Machine-learning estimates, not calculations

Pnma HfSi(001) on I41md TaP(103) was studied in estimated r2SCAN+rVV10, where its separation work equals 2.46 J/m^2. Within estimated r2SCAN+rVV10, R-3m Pt3Te4(0001) on Pbam Ru5Si3(010) is found to have a separation work of 1.54 J/m^2. Within estimated r2SCAN+rVV10, P-3m1 Li2CeN2(0001) with a Pm-3m PrCd(111) overlayer (remark: this method failed a lab check: work of separation) is found to have a separation work of 1.25 J/m^2. Within estimated r2SCAN+rVV10, P-3m1 HfSe2(0001) with a P6_222 TaGe2(0001) overlayer (remark: this method failed a lab check: work of separation) is found to have a separation work of 0.68 J/m^2. C2/m CuNbO3(110) with a Fm-3m LaBi(100) overlayer was studied in estimated r2SCAN+rVV10 (remark: this method failed a lab check: work of separation), where its separation work equals 1.23 J/m^2. Zr(0001)/LiCl(001) was studied in estimated r2SCAN+rVV10 (remark: this method failed a lab check: a work of adhesion's change between two substrates), where its ideal work of separation (W_sep) equals 0.52 J/m^2. Cmc21 K2Se3(110) on P-3m1 Ag2BaS2(0001) was studied in estimated r2SCAN+rVV10, where its separation work equals 0.45 J/m^2. Within estimated r2SCAN+rVV10, P4_32_12 Y2Ge2O7(001) with a Pbca HfO2(001) overlayer is found to have a separation work of 2.37 J/m^2. I4/mcm Ir3Si(001) with a Fd-3m Bi2Ru2O7(100) overlayer was studied in estimated r2SCAN+rVV10, where its separation work equals 2.18 J/m^2. Within estimated r2SCAN+rVV10, P42/mnm MgH2(100) on Immm K2PtS2(011) is found to have a separation work of 0.29 J/m^2. Fm-3m PbS(110) with a Pm-3m TiRe(110) overlayer was studied in estimated r2SCAN+rVV10 (remark: this method failed a lab check: work of separation), where its separation work equals 2.66 J/m^2. P-3m1 Ag2BaS2(10-11) with a Pnma Cr3C(001) overlayer was studied in estimated r2SCAN+rVV10 (remark: this method failed a lab check: work of separation), where its separation work equals 1.89 J/m^2.